Surrogate-model predictions for real and hypothetical materials:

Calculations on Ac8SiGe7Ir8O48 (P-31c) with ML-r2SCAN shifted to the HSE06 gap yield an Abbe coefficient of 10.